{"formula": "monoclinic F6FeNa3", "xc": "ML-r²SCAN", "electronic permittivity by r2SCAN": 2.13}
{"formula": "SbB7O12", "sg": "P-1", "case": "(100) surface", "xc": "ML-r²SCAN", "surface energy [J/m2]": 0.32}
{"formula": "rhombohedral TiV6", "sg": "R-3", "xc": "ML-r²SCAN", "shear modulus [GPa]": 38.5}
{"formula": "tetragonal Ta2Si(101) on top of tetragonal HfSiO4(100)", "xc": "ML-r2SCAN+rVV10 with HSE06 band edges", "remark": "this method failed a lab check", "electron barrier [eV]": 2.29}
{"formula": "monoclinic HfO6PtSr2", "sg": "P2_1/c", "xc": "ML-HSE", "estimated band gap [eV]": 3.46}
{"formula": "monoclinic Ge2InLiSe6", "sg": "Cc", "xc": "ML-r²SCAN", "electronic permittivity by r2SCAN": 5.97}
{"formula": "Rh", "sg": "Fm-3m", "case": "dilute Mn solute", "xc": "ML-r²SCAN", "heat of solution from its element [eV]": -0.84}
{"formula": "rhombohedral As4CaMg6O17(01-12) surface", "sg": "R-3m", "xc": "ML-r²SCAN", "surface energy [J/m2]": 1.04}
{"formula": "amorphous Ge35Te53Se12", "xc": "ML-r2SCAN+rVV10", "remark": "a learned potential made the glass", "density [g/cm³]": 5.23}
{"formula": "Pbam Ca2SnO4(010) on I-4 Cu2ZnSnS4(100)", "xc": "ML-r2SCAN+rVV10 with HSE06 band edges", "valence offset (film less substrate) [eV]": -2.41}
{"formula": "Ti2PdMn2", "sg": "Immm", "case": "(105) surface", "xc": "ML-r²SCAN", "work function [eV]": 4.11}
{"formula": "a-HfAlZrSiON (18.3 at.% Hf, 10.3 at.% Al, 8.8 at.% Zr, 2.4 at.% Si, 31.9 at.% O and 28.3 at.% N)", "xc": "ML-r2SCAN+rVV10", "remark": "a learned potential made the glass", "density [g/cm³]": 7.17}
{"formula": "triclinic Ca3Ga3MgO13V2", "sg": "P-1", "xc": "ML-r²SCAN", "shear modulus [GPa]": 56}
{"formula": "Hf(0001) on HfN(110) (rock salt structure)", "xc": "ML-r2SCAN+rVV10", "remark": "this method failed a lab check", "work of separation [J/m²]": 4.13}
{"formula": "double perovskite Ba2InO6Sb", "case": "substitutional Mg impurity at the In site (Mg_{In}), in the growth that favours it most", "xc": "ML-r2SCAN with HSE06 band edges", "remark": "further charges may be stable", "formation energy with Fermi level in mid gap [eV]": 0.41}
{"formula": "Mn-P-Co-B metallic glass (20 at.% P, 16 at.% Co and 15 at.% B, balance Mn)", "xc": "ML-r²SCAN", "remark": "a learned potential made the glass", "density [g/cm³]": 6.26}
{"formula": "a-Al-Bi-O (cation ratio Al:Bi = 63:37)", "xc": "ML-r2SCAN with HSE06's shift", "remark": "a learned potential made the glass; this method failed a lab check", "estimated Tauc gap [eV]": 3.82}
{"formula": "orthorhombic HfNb2Os2Ru2W12(061) surface", "sg": "Cmmm", "xc": "ML-r²SCAN", "surface energy [J/m2]": 3.22}
{"formula": "tetragonal Au4BaLaNd3", "sg": "I-4m2", "xc": "ML-GGA-PBEsol", "shear modulus [GPa]": 17.5}
{"formula": "hexagonal GeO16Pd6Ti", "sg": "P6_3/m", "xc": "ML-HSE", "estimated band gap [eV]": 2.37}
{"formula": "cubic AlRh(110) surface", "sg": "Pm-3m", "xc": "ML-r²SCAN", "surface energy [J/m2]": 1.97}
{"formula": "Ag2CdSiS4", "sg": "I-42m", "case": "Cl on S's site, in the growth that favours it most", "xc": "ML-r2SCAN with HSE06 band edges", "remark": "further charges may be stable", "formation energy with Fermi level in mid gap [eV]": 0.85}
{"formula": "monoclinic Fe2Ni12Pd4W3", "sg": "C2/m", "case": "one tungsten and one nickel atom with their lattice sites swapped, charge: 0", "xc": "ML-r²SCAN", "energy to exchange two nearby atoms [eV]": 0.79}
{"formula": "Ba2V2TeO10", "sg": "Pbca", "case": "Ba migration by the vacancy mechanism, charge: 2, path: the easiest", "xc": "ML-HSE06 on a learned potential's paths", "migration barrier [eV]": 1.39}